Estimates, from a fitted model

For each compound: ML-estimated modulus of rigidity [GPa]; ML-estimated bulk modulus [GPa]; ML-estimated thermal conductivity λ [W m⁻¹ K⁻¹]
SmY7Te2Au2 = 27.7, 62, 1.9
P3Se4 = 10.6, 15, 2.0
Ga2.8Al0.2Fe = 69, 100, 5.1
Sr2ScF7 = 36.4, 71, 2.3
TlRh2C = 54, 160, 21
Y3Rh8Sn4 (P63mc) = 58, 150, 15
Al0.801Ga0.089B2 = 111, 170, 120
Ce2Mg2MnNi = 21.9, 50, 1.5
Zr3GaN = 91, 150, 16
NaLaSiTe4 = 11.0, 23, 0.75
CaF1.8I0.2 = 31.3, 64, 2.8
Ba3Sm6ZrFe6O23 = 65, 150, 2.8
Br5AuB2 = 5.1, 11, 1.1
TmBr3 = 8.9, 17, 1.3
Co2SiC (P6_3/mmc, No. 194) = 105, 220, 14
BaEu2O10Se3 = 28.7, 61, 2.2